Estimated by a model fitted to DFT

{"compound": "Fm-3m HfN(100) on I4/mmm Ba4Sb2O(001)", "method": "ML-predicted r2SCAN+rVV10", "remark": "this method failed a lab check: work of separation", "ideal work of separation [J/m^2]": 0.8}